ML estimates for possibly hypothetical materials.

When Li2Pb3NpS6 (C2/m, no. 12) is calculated with ML-r2SCAN, the compression modulus is 47.2 GPa. We ran ML-r2SCAN on a (1 0 0)-oriented Cs3SbO4 surface (P-43n, no. 218) and found that its E_vac − E_VBM is 3.96 eV. When Ca3C16Cl2 (R-3m, no. 166) is calculated with ML-r2SCAN+rVV10, the estimated electronic band gap is 0.00 eV. When the MoSSe monolayer (S side down)/iridium(111) interface is calculated with ML-r2SCAN+rVV10 with HSE06 band edges (remark: this method failed a lab check), the n-type SBH is 0.71 eV. We ran ML-r2SCAN+rVV10 on the (001) surface of KLi2AsSe4 (I-42m) and found that its surface formation energy is 0.37 J m⁻². We ran ML-HSE06 with spin–orbit coupling on Al0.75Ga0.25As0.5P0.5/Al0.375Ga0.625As0.5P0.5 on GaAs(001) (remark: this method failed a lab check) and found that its valence band step from Al0.375Ga0.625As0.5P0.5 to Al0.75Ga0.25As0.5P0.5 is -0.23 eV. We ran ML-r2SCAN+rVV10 with HSE06 band edges on the α-In2Se3 monolayer (octahedral indium down)/gold(100) interface (remark: this method failed a lab check) and found that its n-type SBH is -0.44 eV. When a cubic iridium(111)/tetragonal Na2HgO2(001) junction is calculated with ML-r2SCAN+rVV10 (remark: this method failed a lab check), the ideal work of separation is 0.66 J m⁻². We ran ML-SCAN on Y2Sc4O9 (P63cm, no. 185) and found that its estimated electronic band gap is 3.69 eV. We ran ML-r2SCAN on glassy SiO2-WO3-BaO-P2O5 (19.6 mol% WO3, 17.5 mol% BaO and 3.1 mol% P2O5, balance SiO2) (remark: a learned potential made the glass) and found that its static dielectric constant is 6.66. When glassy Hf0.77Mg0.23O1.77 is calculated with ML-r2SCAN (remark: a learned potential made the glass), the static dielectric constant is 17.9. When I41md TaAs(001) on P-4m2 InGaAs2(001) [zincblende (100)] is calculated with ML-r2SCAN+rVV10 with HSE06 band edges (remark: this method failed a lab check), the n-type SBH is 0.15 eV.